Tl3K3V2S8 (space group C2) / ML-r²SCAN with spin–orbit coupling / conduction-electron spin splitting: 9.8 meV
RbBiCl₁₄ (space group P1) / ML-r²SCAN with spin–orbit coupling / conduction-electron spin splitting: 30.7 meV